Surrogate-model predictions

formula & theory & remark & result \\
\hline
antifluorite potassium telluride (111) with a tetragonal iron platinum (001) overlayer & estimated r2SCAN+rVV10 & this method failed a lab check: work of separation & interface separation energy 0.8 J/m^2 \\
hexagonal technetium (10-10) with an orthorhombic nickel germanide (101) overlayer & estimated r2SCAN+rVV10 & - & interface separation energy 3.94 J/m^2 \\
R-3m RbTmO2(10-14) on P4mm BaTiO3(210) & estimated r2SCAN+rVV10 & - & interface separation energy 1.45 J/m^2 \\
I4/mcm Zr2Ni(101) on Pnma SrCaGe(001) & estimated r2SCAN+rVV10 & this method failed a lab check: work of separation & interface separation energy 1.52 J/m^2 \\
orthorhombic tin monosulfide (100) with a rhombohedral iron borate (10-11) overlayer & estimated r2SCAN+rVV10 & - & interface separation energy 0.53 J/m^2 \\
orthorhombic ruthenium diphosphide (010) with a tetragonal tin (101) overlayer & estimated r2SCAN+rVV10 & this method failed a lab check: work of separation & interface separation energy 1.47 J/m^2 \\
vanadium (110)/lithium aluminate (100) stack & estimated r2SCAN+rVV10 & this method failed a lab check: a work of adhesion's change between two substrates & work of interfacial separation per unit area 0.87 J/m^2 \\
hexagonal gallium nitride (11-20) with a fcc cobalt (110) overlayer & estimated r2SCAN+rVV10 & this method failed a lab check: work of separation & interface separation energy 2.29 J/m^2 \\
trigonal nickel ditelluride (0001) with a tantalum nitride (11-20) (P-6m2) overlayer & estimated r2SCAN+rVV10 & - & interface separation energy 1.83 J/m^2 \\
In(101) on CoO-ended PtCoO2(01−11) (delafossite structure) & estimated r2SCAN+rVV10 & this method has passed no lab check, and failed one on pairs that react & work of interfacial separation per unit area 2.05 J/m^2 \\
WC-type zirconium monotelluride (10-11) with an orthorhombic cobalt monoboride (001) overlayer & estimated r2SCAN+rVV10 & - & interface separation energy 3.53 J/m^2 \\
monoclinic yttrium tantalate (11-1) with a bcc lithium (110) overlayer & estimated r2SCAN+rVV10 & this method failed a lab check: work of separation & interface separation energy 1.2 J/m^2 \\